Rough figures, taken from calculations and perturbed at random.

Modelling rhombohedral RbSmSe2(10-14)/orthorhombic BaCu2Se2(001) with approximate r2SCAN+rVV10, one finds that the work of separation is 0.8 J/m².
For reference, the approximate r2SCAN+rVV10 work of separation for rhombohedral Y6WO12(10-11)/monoclinic Zn2V2O7(021) is 0.9 J/m².
Approximate r2SCAN+rVV10 work of separation for Cu(111) on YF3(111) (β-YF3 structure) (remark: this method failed a lab check: a work of adhesion's change between two substrates): about 0.24 J/m².
For a system consisting of orthorhombic Ag3Sn(001)/cubic Pd16S7(110), the approximate r2SCAN+rVV10 work of separation is 2.48 J/m².
Based on approximate r2SCAN+rVV10, the work of separation for cubic YSe(100)/tetragonal AlInAs2(001) [zincblende (100)] (remark: this method failed a lab check: work of separation) is estimated at about 1.0 J/m².
For the work of separation of rhombohedral NaLuS2(10-14)/rhombohedral CaCN2(01-12), approximate r2SCAN+rVV10 yields about 0.61 J/m².
With the approximate r2SCAN+rVV10 functional, the work of separation for chalcopyrite MgGeAs2(100)/cubic ZrO2(111) works out to 1.10 J/m².
Within approximate r2SCAN+rVV10, the work of separation for tetragonal W2B(001)/monoclinic Al2O3(100) (remark: this method failed a lab check: work of separation) comes to 1.6 J/m².
With approximate r2SCAN+rVV10, the work of separation for perovskite GdScO3(001)/cubic BAs(110) is about 2.45 J/m².
The approximate r2SCAN+rVV10 prediction for the work of separation of I-42d AgGaTe2(101) on P-4m2 AlGaAs2(100) [zincblende (110)] is about 1.15 J/m².
Our approximate r2SCAN+rVV10 estimate of the work of separation for Ruddlesden-Popper Ba2ZrS4(001)/orthorhombic Pb3O4(100) is about 0.43 J/m².
With the approximate r2SCAN+rVV10 functional, the work of separation for Zn(0001) on top of tetragonal zirconia-structured ZrO2(001) (remark: this method failed a lab check: a work of adhesion's change between two substrates) works out to 0.63 J/m².
With exchange and correlation described by approximate r2SCAN+rVV10, the work of separation for rhombohedral Y2C(10-14)/orthorhombic GeAsSe(001) (remark: this method failed a lab check: work of separation) is about 2.19 J/m².
For reference, the approximate r2SCAN+rVV10 work of separation for orthorhombic RuP2(010)/cubic RbI(110) is 0.1 J/m².
According to approximate r2SCAN+rVV10, the work of separation for fcc Co(111)/CaCu5-type YCo5(0001) equals about 4.74 J/m².
Based on approximate r2SCAN+rVV10, the work of separation for P6/mmm YB2(11-20) on I-42m Cu2CdGeSe4(001) (remark: this method failed a lab check: work of separation) is estimated at about 2.3 J/m².
[approximate r2SCAN+rVV10] The work of separation for tetragonal Zr9S2(110)/tetragonal Bi2O2Te(101) (remark: this method failed a lab check: work of separation) is about 3.0 J/m².
Checked the approximate r2SCAN+rVV10 work of separation for orthorhombic RuB2(001)/tetragonal HfH2(101) and got 3.27 J/m².
